Output of a DFT surrogate

With ML-r2SCAN+rVV10, we obtain for K3Y2Mg3In3S13 in P1 (at 300 K) an isotopically pure κph of 1.08 W/(m·K).